# Predictions of a model fitted to DFT for materials that may not exist (not calculations)

NiAl (110)/1L-WSSe (S side down) was studied in ML-r2SCAN+rVV10 with HSE06 band edges (remark: this method failed a lab check), where its electron injection barrier equals 0.6 eV.
Sb (0001)/1L-Sb₂Te₃ was studied in ML-r2SCAN+rVV10 with HSE06 band edges (remark: this method failed a lab check), where its electron injection barrier equals -0.2 eV.
AuAl₂ (111)/1L-SnS₂ was studied in ML-r2SCAN+rVV10 with HSE06 band edges (remark: this method failed a lab check), where its electron injection barrier equals 0.4 eV.
Within ML-r2SCAN+rVV10 with HSE06 band edges, RuO₂ (110)/1L-GaTe (remark: this method failed a lab check) is found to have an electron injection barrier of 1.4 eV.
Within ML-r2SCAN+rVV10 with HSE06 band edges, HfTe₂/1L-GeSe (remark: this method failed a lab check) is found to have an electron injection barrier of 1.6 eV.
Within ML-r2SCAN+rVV10 with HSE06 band edges, monolayer α-In2Se3 (octahedral In down) on NbN(100) (remark: this method failed a lab check) is found to have an electron injection barrier of -0.4 eV.
Within ML-r2SCAN+rVV10 with HSE06 band edges, Nb (100)/1L-PbI₂ (remark: this method failed a lab check) is found to have an electron injection barrier of 1.1 eV.
HfTe₂/1L-SnO was studied in ML-r2SCAN+rVV10 with HSE06 band edges (remark: this method failed a lab check), where its electron injection barrier equals 2.6 eV.
Re (101̄0)/1L-BiOI was studied in ML-r2SCAN+rVV10 with HSE06 band edges (remark: this method failed a lab check), where its electron injection barrier equals -0.5 eV.
Tl (0001)/1L-BiOCl was studied in ML-r2SCAN+rVV10 with HSE06 band edges (remark: this method failed a lab check), where its electron injection barrier equals -0.4 eV.
Nb (110)/1L-SnS₂ was studied in ML-r2SCAN+rVV10 with HSE06 band edges (remark: this method failed a lab check), where its electron injection barrier equals 1.1 eV.
Cu (110)/1L-BiOBr was studied in ML-r2SCAN+rVV10 with HSE06 band edges (remark: this method failed a lab check), where its electron injection barrier equals -0.6 eV.
Within ML-r2SCAN+rVV10 with HSE06 band edges, Ag (111)/1L-WSSe (S side down) (remark: this method failed a lab check) is found to have an electron injection barrier of 0.3 eV.
Cu (100)/1L-antimonene was studied in ML-r2SCAN+rVV10 with HSE06 band edges (remark: this method failed a lab check), where its electron injection barrier equals 0.7 eV.
Within ML-r2SCAN+rVV10 with HSE06 band edges, TiC (100)/1L-BiOBr (remark: this method failed a lab check) is found to have an electron injection barrier of -0.2 eV.
Re (0001)/1L-InSe was studied in ML-r2SCAN+rVV10 with HSE06 band edges (remark: this method failed a lab check), where its electron injection barrier equals 0.7 eV.